Estimates for ideal, clean interfaces

Fm-3m Ni(110) on Fm-3m Na2Te(111) | surrogate r2SCAN+rVV10 (remark: this method failed a lab check: work of separation) | ideal work of separation (W_sep): 1 J/m^2
rhombohedral LiPb(112̄0) deposited on rhombohedral strontium cyanamide (011̄2) | surrogate r2SCAN+rVV10 (remark: this method failed a lab check: work of separation) | ideal work of separation (W_sep): 0.54 J/m^2
cubic cadmium fluoride (110) deposited on orthorhombic Gd₃NbO₇(100) | surrogate r2SCAN+rVV10 | ideal work of separation (W_sep): 2.1 J/m^2
β-WP₂(010) deposited on fcc silver(110) | surrogate r2SCAN+rVV10 | ideal work of separation (W_sep): 1.46 J/m^2
Fm-3m Mg2Sn(110) on C2/m In2Ge2O7(110) | surrogate r2SCAN+rVV10 | ideal work of separation (W_sep): 1.77 J/m^2
cubic scandium dodecaboride (100) deposited on monoclinic bismuth vanadate (010) | surrogate r2SCAN+rVV10 (remark: this method failed a lab check: work of separation) | ideal work of separation (W_sep): 1.92 J/m^2
cubic potassium chloride (100) deposited on cubic Ca₃SnO(100) | surrogate r2SCAN+rVV10 | ideal work of separation (W_sep): 0.4 J/m^2
tetragonal niobium phosphide (001) deposited on cubic TiW(100) [bcc (100)] | surrogate r2SCAN+rVV10 | ideal work of separation (W_sep): 4.34 J/m^2
cubic iridium(110) deposited on rhombohedral strontium nitride iodide (112̄0) | surrogate r2SCAN+rVV10 (remark: this method failed a lab check: work of separation) | ideal work of separation (W_sep): 2.02 J/m^2
cubic nickel monoaluminide (110) deposited on rhombohedral LaSb₅O₁₂(101̄4) | surrogate r2SCAN+rVV10 (remark: this method failed a lab check: work of separation) | ideal work of separation (W_sep): 2.15 J/m^2
bcc molybdenum(110) deposited on tetragonal TiAlN₂(001) [rock salt (100)] | surrogate r2SCAN+rVV10 | ideal work of separation (W_sep): 3.25 J/m^2
R-3m PtCoO2(01-12) on P42/mnm Ti2N(210) | surrogate r2SCAN+rVV10 | ideal work of separation (W_sep): 3.99 J/m^2
P2/c ScTaO4(010) on F-43m BeS(100) | surrogate r2SCAN+rVV10 | ideal work of separation (W_sep): 2.01 J/m^2
CsCl-type NdCd(100) deposited on hexagonal zirconium(101̄0) | surrogate r2SCAN+rVV10 | ideal work of separation (W_sep): 2.52 J/m^2
cubic Sc₃InN(110) deposited on orthorhombic zirconium digermanide (021) | surrogate r2SCAN+rVV10 | ideal work of separation (W_sep): 2.26 J/m^2
CsCl-type NdCd(110) deposited on bcc tantalum(110) | surrogate r2SCAN+rVV10 | ideal work of separation (W_sep): 2.92 J/m^2